Estimates, from a fitted model

The room-temperature ML-estimated stiffness coefficient C12 for Nb0.7Mo0.3 is approximately 165 GPa.
Product: Ta₃.₄₃Sb₀.₅₇
ML-estimated elastic stiffness constant C12: 212 GPa